These notes report only estimates from a machine-learned model of what the named methods would give, not calculations or measurements. Some random noise has been added.

ML-estimated DFT-HSE06 binding energy Eb (neutral pair from neutral constituents, > 0 is attractive) for a Pt–Ti defect pair (Ptᵢ–Tiᵢ) in CuAu-I ordered In₀.₅Ga₀.₅As (P4̄m2, No. 115, ordered alloy): 1.40 eV.
The ML-estimated DFT-HSE06 result for the binding energy (neutral defects, > 0 is attractive) of the Ca–H complex (Ca_La–H_i) in rhombohedral LaAlO3 (R-3c) is about 4.8 eV.
Our ML-estimated DFT-HSE06 estimate of the pair binding energy for neutral pair from neutral constituents (positive means attraction) for As on Ga's site next to Te on O's site in β-Ga2O3 (C2/m) is -0.3 eV.
In this work, the binding energy of the complex (positive = bound) for neutral defects for the $\mathrm{F_{O}}$-$\mathrm{Ag_{i}}$ complex in sinoite (disilicon dinitride oxide) at the ML-estimated DFT-HSE06 level is about 0.45 eV.
Applied to Cr in an interstitial position complexed with Na in an interstitial position in B1 MgO, ML-estimated DFT-HSE06 gives the binding energy E_b (neutral pair from neutral constituents, isolated defects minus complex) as about 1.9 eV.
ML-estimated DFT-HSE06 | interstitial Hf next to interstitial Sc in α-quartz SiO2 (P3221) | pair binding energy (neutral pair from neutral constituents, positive = bound) | about 1.0 eV
The ML-estimated DFT-HSE06 functional places the association energy (positive if bound) for neutral pair from neutral constituents for the Vac_{Zn}–Sb_{Zn} center in cubic ZnS at 4.3 eV.
For Si on As's site next to interstitial Nb in zinc-blende AlAs (F-43m), the binding energy (positive if they attract) (between neutral defects) expected from ML-estimated DFT-HSE06 is 2.5 eV.
The ML-estimated DFT-HSE06 prediction for the binding energy of the complex for neutral pair from neutral constituents (> 0 is attractive) of the complex formed by Ag at the La position and S at the O position in rhombohedral AlLaO3 (R-3c) is 1.6 eV.
